Crystal & Space group & Case & Theory & Remark & Result \\
\hline
Hf$_2$Zn$_3$ & No. 63 & (010) surface plane & ML-DFT (r2SCAN) & - & surface formation energy 1.77 J/m² \\
La4As2Te3 & C2/m & (31-2) surface, from the bulk band edges & ML-hybrid DFT (HSE06) & - & E$_{vac}$ − E$_{VBM}$ 4.66 eV \\
Hf$_2$SnSb$_3$ & No. 115 & - & ML-r2SCAN+rVV10 & - & compression modulus 98 GPa \\
melt-quenched amorphous Te$_{0.43}$Sb$_{0.35}$Ge$_{0.22}$ & - & - & ML-r2SCAN+rVV10 & a learned potential made the glass & Young's modulus E 26.1 GPa \\
monolayer arsenene on PdBi2 & - & - & ML-r2SCAN+rVV10 with HSE06 band edges & this method failed a lab check & Schottky barrier to the conduction band 0.50 eV \\
BaWO$_4$ & No. 88 & (100) surface plane, from the bulk band edges & ML-DFT (r2SCAN) & - & E$_{vac}$ − E$_{VBM}$ 7.46 eV \\
WH & No. 12 & - & ML-r2SCAN+rVV10 & - & predicted bandgap 0.00 eV \\
A-type Dy$_2$O$_3$ & - & carbon-for-oxygen substitution (CO) & ML-DD-RSH-CAM & further charges may be stable; 4f levels left out & E(0/−) - E$_{VBM}$ 3.74 eV \\
Ba$_2$Mg$_3$Pd$_2$ & No. 12 & - & ML-DFT (r2SCAN) & - & G-modulus 16.6 GPa \\
B$_{0.9}$Zn$_{0.1}$O$_{1.45}$ on 4H-SiC & - & - & ML-r2SCAN with hybrid band edges & a learned potential made the glass; this method failed a lab check & conduction band discontinuity (B$_{0.9}$Zn$_{0.1}$O$_{1.45}$ minus 4H-SiC) 2.88 eV \\
Hf$_4$SnC$_3$ & No. 107 & (100) surface plane & ML-DFT (r2SCAN) & - & surface formation energy 1.84 J/m² \\
La$_4$Al$_3$Ga$_2$Cu$_3$ & No. 82 & - & ML-DFT (r2SCAN) & - & compression modulus 66 GPa \\
Se$_{16}$O$_{31}$ & No. 225 & neutral vacancy on the oxygen sublattice (VO), O-rich & ML-DFT (r2SCAN) & - & ΔE$_f$ 1.01 eV \\
ordered Ca$_3$Sb$_{0.5}$As$_{1.5}$ & No. 36 & (110) surface plane & ML-DFT (r2SCAN) & - & E$_{vac}$ − E$_{VBM}$ 3.40 eV \\
melt-quenched amorphous Si$_{0.63}$In$_{0.37}$O$_x$ & - & - & ML-r2SCAN+rVV10 & a learned potential made the glass & energy of formation -2.53 eV per atom \\
interface of In$_{0.3125}$Al$_{0.6875}$As$_{0.0625}$P$_{0.9375}$ with GaP$_{0.0625}$As$_{0.9375}$, (001) orientation, at the in-plane lattice constant of GaSb & - & - & ML-HSE06 + spin-orbit coupling & this method failed a lab check & valence-band edge of In$_{0.3125}$Al$_{0.6875}$As$_{0.0625}$P$_{0.9375}$ above that of GaAs$_{0.9375}$P$_{0.0625}$ -0.62 eV \\
AuRhSnSe$_3$ & No. 63 & (130) surface plane & ML-DFT (r2SCAN) & - & surface formation energy 0.39 J/m² \\
NaPO$_3$ & No. 2 & calcium-for-sodium substitution (CaNa), in the growth that favours it most & ML-r2SCAN with HSE06 band edges & further charges may be stable & formation energy for E$_F$ in the middle of the band gap 0.48 eV \\
TiMn$_2$Se$_4$ & No. 135 & - & ML-DFT (r2SCAN) & - & electronic contribution to the dielectric constant 11.8 \\
K$_3$Cr$_2$SbO$_6$ & No. 12 & (131) surface plane, from the bulk band edges & ML-r2SCAN+U & - & E$_{vac}$ − E$_{VBM}$ 3.19 eV \\
Mo$_6$Ru$_7$Se$_2$N$_3$ & No. 189 & (10-11) surface plane & an ML model of the study of adsorption in HSE06+D4 (starting from r2SCAN's structures) & - & O adsorption energy (HSE06+D4) -1.26 eV \\
cubic HfO$_2$ (111) covered by cubic LaMg$_2$ (100), coincidence cell 2 & - & - & ML-r2SCAN+rVV10 with HSE06 band edges & this method failed a lab check & Schottky barrier to the conduction band 0.93 eV \\
amorphous Al51La49 oxide & - & - & an ML model of a learned potential & - & volumetric mass density 4.78 g cm⁻³ \\
S$_3$W & No. 67 & (201) surface plane & ML-DFT (r2SCAN) & - & work function φ 5.14 eV \\
melt-quenched amorphous aluminum scandium silicon oxynitride (Al$_{0.47}$Sc$_{0.41}$Si$_{0.12}$O$_{0.967}$N$_{0.395}$) & - & - & ML-r2SCAN+rVV10 & a learned potential made the glass & Young's modulus E 150 GPa \\
Ba2Ca2P2O & I4/mmm & (001) surface & ML-RPBE & - & H adsorption energy (RPBE) 0.67 eV \\
amorphous Zn55Si27S18 oxide & - & - & ML-r2SCAN+rVV10 & a learned potential made the glass & energy of formation -2.18 eV per atom \\
amorphous Al53Nb30Ni17 oxide & - & - & ML-r2SCAN with HSE06's shift & a learned potential made the glass; this method failed a lab check & predicted E$_g$ (Tauc) 4.32 eV \\
Y2Au on AlGaN2(000-1) & - & - & ML-r2SCAN with HSE06 band edges & this method failed a lab check & Schottky barrier to the conduction band 1.74 eV \\
NiHfO3 & C2/c & Hf vacancy, in the growth that favours it most & ML-r2SCAN with HSE06 band edges & further charges may be stable & formation energy for E$_F$ in the middle of the band gap 1.96 eV \\
Sc$_4$AsPSe$_2$ & No. 10 & (001) surface plane & ML-DFT (r2SCAN) & - & work function φ 4.24 eV \\
Au$_2$Ti$_7$ & No. 12 & - & ML-DFT (r2SCAN) & - & electron-phonon resistivity at 300 K 93 μΩ·cm \\